Estimates for ideal, clean interfaces

| Compound | Functional | Remark | Work of separation [J/m²] |
|---|---|---|---|
| P6/mmm ThNi2(0001) on P3121 BiPO4(0001) | ML-predicted r²SCAN+rVV10 | this method failed a lab check: work of separation | 2.55 |
| La(001) deposited on Sc-ended ScB₂(112̄1) | ML-predicted r²SCAN+rVV10 | this method has passed no lab check, and failed one on pairs that react | 1.88 |
| cubic BeS(111)A/monoclinic PbTi₃O₇(001) | ML-predicted r²SCAN+rVV10 | - | 1.08 |
| MAX-phase Ti₂AlN(0001)/tetragonal ZnGa₂S₄(100) | ML-predicted r²SCAN+rVV10 | this method failed a lab check: work of separation | 2.68 |
| P63/mmc Ru(10-10) on P6222 NbGe2(10-11) | ML-predicted r²SCAN+rVV10 | - | 4.09 |
| cubic Ca(110)/cubic AuZn(100) | ML-predicted r²SCAN+rVV10 | - | 2.52 |
| R-3m Sb(0001) on Fm-3m HoTe(100) | ML-predicted r²SCAN+rVV10 | - | 0.63 |
| rhombohedral RbYS₂(0001)/rhombohedral UO₂F₂(0001) | ML-predicted r²SCAN+rVV10 | - | 0.42 |